Rough figures, taken from calculations and perturbed at random

Within approximate DFT (r2SCAN), H(i) migration in ZrSiO4 in I4_1/amd, tetragonal (zircon-type, q=-1) is found to have a migration barrier in all three dimensions of 0.23 eV.